Machine-learning estimates, not calculations

Crystal, Method, Remark, Work of separation [J/m2]
Fm-3m Ni(100) on Fd-3m Bi2Ir2O7(100), surrogate r2SCAN+rVV10, -, 2.02
TbHg(110) on WC(10-11), surrogate r2SCAN+rVV10, -, 3.22
RbCl(110) on NaCl(110), surrogate r2SCAN+rVV10, -, 0.29
LaSe(100) on RuAl(111), surrogate r2SCAN+rVV10, -, 2.81
BaSnO3(100) on ZnGeAs2(100), surrogate r2SCAN+rVV10, -, 1.23
PtSi(100) on Er(0001), surrogate r2SCAN+rVV10, -, 4.04
ZrW2(100) on GaSb(100), surrogate r2SCAN+rVV10, this method failed a lab check: work of separation, 3.23
Ti3SiC2(0001) on Ag2SeO4(001), surrogate r2SCAN+rVV10, this method failed a lab check: work of separation, 6.01
RuB2(110) on GaAs(100), surrogate r2SCAN+rVV10, this method failed a lab check: work of separation, 1.72
Hf(10-10) on LuNiSb(100), surrogate r2SCAN+rVV10, this method failed a lab check: work of separation, 2.72
Hf2Si(211) on HfRu(110), surrogate r2SCAN+rVV10, -, 4.18
Co2B(110) on RbErS2(10-14), surrogate r2SCAN+rVV10, this method failed a lab check: work of separation, 1.48
Zr2Se(010) on β-W(111), surrogate r2SCAN+rVV10, -, 4.25
I41/amd Mo2N(100) on P6222 NbGe2(10-10), surrogate r2SCAN+rVV10, -, 2.9
MgPd(110) on CuRhO2(01-12), surrogate r2SCAN+rVV10, this method failed a lab check: work of separation, 2.27
R-3m LaCuO2(01-12) on C2221 BaNb2O6(001), surrogate r2SCAN+rVV10, -, 1.95
Fm-3m LaBi(100) on Fm-3m Ag(111), surrogate r2SCAN+rVV10, -, 1.27
Im-3m Ra(110) on P6/mmm TaB2(0001), surrogate r2SCAN+rVV10, -, 2.51
Ia-3 Pr2O3(110) on Pnma YFeO3(001), surrogate r2SCAN+rVV10, -, 1.83
V3Sn(111) on KErS2(0001), surrogate r2SCAN+rVV10, this method failed a lab check: work of separation, 0.43
Hf2Si(101) on PrOI(001), surrogate r2SCAN+rVV10, this method failed a lab check: work of separation, 0.45
Fm-3m ThSe(100) on R-3m Cs2O(0001), surrogate r2SCAN+rVV10, this method failed a lab check: work of separation, 0.23
P4mm PbTiO3(100) on I4/mmm Dy2O2Te(103), surrogate r2SCAN+rVV10, -, 1.67
Pnma IrSi(101) on F-43m ScNiBi(110), surrogate r2SCAN+rVV10, this method failed a lab check: work of separation, 2.53
Pm-3m Pd3Sn(100) on R-3c LaCuO3(01-12), surrogate r2SCAN+rVV10, -, 2.77
V8N(100) on CuGaTe2(110), surrogate r2SCAN+rVV10, this method failed a lab check: work of separation, 2.71
ZnGeAs2(100) on CaGeN2(001), surrogate r2SCAN+rVV10, -, 1.52
Ia-3 AgSbF6(100) on Pnma PbBr2(100), surrogate r2SCAN+rVV10, -, 0.33
Cu2GeTe3(101) on LuRh2(100), surrogate r2SCAN+rVV10, -, 2.92
NbB2(10-11) on LaTe(100), surrogate r2SCAN+rVV10, -, 1.52
Mo3Al2C(110) on Rb2PbCl6(110), surrogate r2SCAN+rVV10, this method failed a lab check: work of separation, 1.66
TiSb2(101) on YBO3(100), surrogate r2SCAN+rVV10, this method failed a lab check: work of separation, 1.4